These calculated values have been blurred a little, so none is exact

Crystal	Case	Method	Remark	Result
germanium	Sb at a site normally held by Ge next to a single C atom replacing Ge	approximate HSE06	-	binding energy (positive if they attract) (C_Ge(0) + Sb_Ge(+1) → C_Ge–Sb_Ge(+1)) -0.43 eV
wurtzite GaN	nearest-neighbor pair of a F_i interstitial and Sc substituting for Ga	approximate HSE06	Sc_Ga–F_i(+1) can rearrange into a lower defect; Sc_Ga–F_i can rearrange into a lower defect; the host may rearrange around Sc_Ga–F_i(+1); F_i can rearrange into a lower defect	binding energy evaluated at the valence band's top 0.41 eV